Estimated by a model fitted to DFT

beta-Ga2O3, substitutional Ba on the Ga sublattice paired with C replacing an O atom by ML-estimated HSE06 → binding energy at E_F = mid-gap 2.22 eV
alpha-Ge, complex of a fluorine interstitial and an extra, interstitial potassium atom by estimated HSE06 → neutral-state association energy 1.33 eV